# ML estimates (not calculations)

Q: What does ML-r2SCAN+U+rVV10 give for Cu₂VNbF₁₂ (No. 25)?
A: The predicted dE_g^dir/d ln V is 0.45 eV.

Q: What does ML-r2SCAN+rVV10 give for YbNdSe₃ (No. 63)?
A: The formation energy with SOC is -2.05 eV/atom.

Task: estimate the ML-HSE06 + SOC result for the In₀.₃₁₂₅Ga₀.₆₈₇₅As₀.₁₈₇₅Sb₀.₈₁₂₅–In₀.₈₇₅Al₀.₁₂₅As₀.₅₆₂₅Sb₀.₄₃₇₅ heterointerface, coherently strained to (001)-oriented InP.
Answer: predicted band gap E_g of In₀.₈₇₅Al₀.₁₂₅As₀.₅₆₂₅Sb₀.₄₃₇₅ 0.304 eV

Q: What does ML-r2SCAN+rVV10 give for C₁₅K₁₃F (No. 9)?
A: The elastic stiffness constant C44 is 12.1 GPa.